Surrogate-model predictions (not first-principles results)

Calculations on the cubic gold (111)/rhombohedral sodium nitrate (10-14) contact with ML-r2SCAN+rVV10 with HSE06 band edges (remark: this method failed a lab check) yield an electron barrier height of 1.85 eV.
With ML-r2SCAN+rVV10 with HSE06 band edges, we obtain for the cubic thorium mononitride (100)/orthorhombic antimony selenide (100) contact (remark: this method failed a lab check) an electron barrier height of 0.33 eV.
With ML-r2SCAN+rVV10, we obtain for aluminum (001) bonded to molybdenum dioxide (100) (tugarinovite structure) (remark: this method failed a lab check) an interfacial work of separation of 1.92 J/m^2.
With ML-r2SCAN+rVV10, we obtain for B0.6Ti0.4O1.258N0.295 glass (remark: a learned potential made the glass) an energy of formation ΔEf of -2.45 eV/atom.
With ML-r2SCAN+U, we obtain for Cs2WF6 (P-3m1) a formation energy of -2.98 eV/atom.
With ML-r2SCAN meta-GGA, we obtain for the (111) surface of Mg2PaN3 (Cmcm) an ionization potential (IP) of 3.86 eV.
Calculations on hexagonal chromium aluminum carbide (0001)/tetragonal copper indium sulfide (103) with ML-r2SCAN+rVV10 (remark: this method failed a lab check) yield an interfacial work of separation of 3.11 J/m^2.
With ML-r2SCAN+rVV10, we obtain for nickel (001) bonded to barium oxide (110) (rock salt structure) (remark: this method failed a lab check) an interfacial work of separation of 1.55 J/m^2.
With ML-r2SCAN meta-GGA, we obtain for a (103)-oriented surface of PrNi2Sb2 (I4/mmm) a vacuum work function of 4.00 eV.
With ML-r2SCAN meta-GGA, we obtain for a (102)-oriented surface of MgSnAsP (I212121) a surface energy per unit area of 0.76 J/m^2.
Calculations on Ga12Fe12Te76 glass (at.%) with ML-r2SCAN+rVV10 (remark: a learned potential made the glass) yield an energy of formation ΔEf of -0.07 eV/atom.
With ML-DD-RSH-CAM, we obtain for a substitutional Sb impurity at the Ge site (Sb_Ge) in K11Th3GeF29 (P-4n2) (remark: further charges may be stable) a (0/-) level relative to the valence band maximum of 6.28 eV.